These calculated values have been blurred a little, so none is exact.

The approximate PBE0 prediction for the (-3/+1) level relative to the valence band maximum of a vacancy–N defect pair (Vac_Al–N_O) in rhombohedral perovskite lanthanum aluminum oxide is 2.61 eV.
Entry for As_P at the In0.5Al0.5P/In0.5Ga0.5P(001) interface (areal density 1.55 × 10¹⁴ cm⁻²): approximate r2SCAN impurity segregation energy (interface minus bulk In0.5Al0.5P) = about -0.04 eV.
The conduction band offset ΔE_c (positive if lower in MoS2) obtained with approximate r2SCAN+rVV10 with HSE06 band edges for WTeS/MoS2 bilayer is about -0.35 eV.
For vacancy-mediated Co diffusion on the Nb sublattice in niobium metal (No. 229, bcc), we find the approximate r2SCAN vacancy–solute binding energy (positive values indicate attraction) to be 0.3 eV.
Evaluating the impurity segregation energy (interface minus bulk In0.5Al0.5P) for Sb in place of P at the interface of In0.5Al0.5P on In0.5Ga0.5P(001) (1.55×10¹⁴ per cm²) with approximate r2SCAN gives -0.15 eV.
The approximate HSE06 number for the binding energy (neutral pair from neutral constituents, positive = bound) of a Nb–Al defect pair (Nb_Ti–Al_Ti) in tetragonal strontium titanium oxide (remark: sensitive to the host's soft mode; the perfect host can distort, which the reference lacks) is 3.92 eV.
The approximate HSE06 with spin–orbit coupling number for the valence band offset ΔE_v (positive if lower in GaAs) of the Al0.5Ga0.5P0.8125Sb0.1875/GaAs heterojunction, (110) orientation, at the in-plane lattice constant of GaAs is -0.43 eV.
According to approximate HSE06, the energy difference, interstitial in the Si interior minus principal interface site for F as an interstitial at the interface of Si on Si0.75Ge0.25(001) (1.66×10¹⁴ per cm²) (remark: the alloy is an ordered stand-in) equals about -0.07 eV.
What does approximate HSE06 give for the metastable (0/+1) level's depth below the conduction band minimum of a vacancy–F defect pair (Vac_Y–F_O) in cubic yttrium(III) oxide (No. 206) (remark: the host may rearrange around F_O–v_Y(+1))? about 3.77 eV.
The value we adopt for the approximate HSE06 binding energy (neutral pair from neutral constituents, positive = bound) of an O–F defect pair (O_i–F_i) in 4H-carborundum is 1.39 eV.
